Calculated results with some random noise added

[approximate HSE06] InGaZnO4, interstitial Sb atoms with charge +3, ordered crystalline (remark: In r2SCAN a form with the displaced host atom further from the guest, or the host further rearranged, lies up to 0.3 eV below the lowest compact form): kinetic barrier to long-range diffusion (along [0 1 0]) = 1.31 eV